Machine-learning estimates, not calculations

monoclinic ordered Hf0.5Zr0.5O2 in Pc, #7, calcium-silicon pair (CaHf–SiZr), chemically ordered alloy | surrogate HSE06 (remark: shallow levels aren't counted) | (-2/0) charge transition level above the VBM 1.46 eV
orthorhombic hafnium dioxide (HfO2) in Pca21, #29, tantalum-carbon pair (Ta_Hf–C_i) | ML-predicted HSE06 | E_bind (neutral defects, energy cost of separating the pair) 1.68 eV
aluminum arsenide (AlAs), potassium-niobium pair (KAl–NbAl) | ML-HSE06 | E_bind (K_Al⁰ + Nb_Al⁺² -> (K_Al–Nb_Al)⁺², energy cost of separating the pair) 0.45 eV
beta-silicon carbide, boron-germanium pair (BSi–GeSi) | ML-HSE06 | E_bind (neutral defects, energy cost of separating the pair) 0 eV
corundum (aluminium oxide), iodine-indium pair (IO–InAl) | ML-HSE06 | E_bind (neutral defects, energy cost of separating the pair) 1 eV
cadmium telluride (CdTe), silver-tungsten pair (AgCd–WCd) | ML-HSE06 | E_bind (Ag_Cd⁻¹ + W_Cd⁰ -> (Ag_Cd–W_Cd)⁻¹, energy cost of separating the pair) 0.03 eV
zircon (ZrSiO4), arsenic-titanium pair (AsSi–TiZr) | surrogate HSE06 (remark: shallow levels aren't counted) | (-3/-2) charge transition level above the VBM 6.31 eV
cubic Sc2O3 in Ia-3, Cl on O's site next to interstitial H | estimated HSE06 | E_bind (Cl_O⁰ + H_i⁻¹ -> (Cl_O–H_i)⁻¹, energy cost of separating the pair) 0.29 eV
2H-molybdenum(IV) sulfide in P63/mmc, #194, chlorine-lanthanum pair (ClS–LaMo) | surrogate HSE06 (remark: shallow levels aren't counted) | (-1/0) charge transition level above the VBM 1.37 eV
α-quartz silicon dioxide, carbon-sodium pair (CSi–NaSi) | ML-predicted HSE06 | E_bind (neutral defects, energy cost of separating the pair) 1.89 eV
cuprite dicopper oxide, indium-copper pair (In_Cu–Cu_i) | ML-predicted HSE06 (remark: shallow levels aren't counted) | (0/+1) charge transition level above the VBM 1.41 eV
gallium(III) nitride (GaN), gallium-oxygen pair (Ga_i–O_i) | ML-estimated HSE06 | E_bind (Fermi level at the conduction band minimum, energy cost of separating the pair) 1.94 eV
zinc(II) oxide (ZnO), fluorine-tellurium pair (FO–TeO) | ML-estimated HSE06 | E_bind (F_O⁺¹ + Te_O⁰ -> (F_O–Te_O)⁺¹, energy cost of separating the pair) 0.19 eV
silicon (Si), silver-sulfur pair (AgSi–SSi) | ML-estimated HSE06 | E_bind (neutral defects, energy cost of separating the pair) 2.43 eV
aluminum nitride (AlN), boron-carbon pair (B_Al–C_i) | ML-HSE06 (remark: shallow levels aren't counted) | (0/+1) charge transition level above the VBM 2.67 eV
cassiterite (stannic oxide), arsenic-iron pair (AsO–FeSn) | ML-estimated HSE06 (remark: shallow levels aren't counted) | (-1/0) charge transition level above the VBM 2.49 eV